# Machine-learning estimates for possibly hypothetical materials

Be7SiN6 in P-4m2, (100) facet | ML-RPBE | DFT-RPBE adsorption energy E_ads of H -0.25 eV
ordered Hg0.5Mg0.5Se in P-4m2, (112) facet | ML-BEEF-vdW, on RPBE's structures | E_ads of CO (BEEF-vdW) -0.37 eV
Sc4Zr3O12 in R-3, (0001) surface | an ML model of the study of adsorption in HSE06 (starting from r²SCAN's structures) | hybrid-DFT (HSE06) adsorption energy for *H 1.29 eV
Ti3Ge4 in R-3m, (0001) surface | ML-r2SCAN meta-GGA | DFT-r2SCAN adsorption energy of atomic nitrogen -0.10 eV